Predictions of a model fitted to DFT for materials that may not exist

At the ML-r²SCAN+U level, the lanthanum manganese zinc fluoride La3Mn2ZnF18 (P-1) shows a distance to the next valence band of its spin of 0.216 eV.
At the ML-r²SCAN+U level, the strontium tantalum vanadium oxide Sr3Ta2VO9 (P-3m1) shows a distance to the next valence band of its spin of 0.027 eV.
At the ML-r²SCAN+U level, NaCrMo2O8 (P2/c) shows a distance to the next valence band of its spin of 0.006 eV.
According to ML-r²SCAN+U, the cobalt niobium oxide Co11Nb4O21 (P-3c1) has a distance to the next valence band of its spin of 0.007 eV.